A fitted model's guesses for known or invented materials.

compound  space group  theory  result
K₂Na₄Zn₃Ni₄O₁₀  P3₁  ML-DFT-r2SCAN  hole mass 8 m_e
La2Pb2O7  Fd-3m  ML-r2SCAN, averaged at 300 K, over all directions  mean hole mass 2.0 mₑ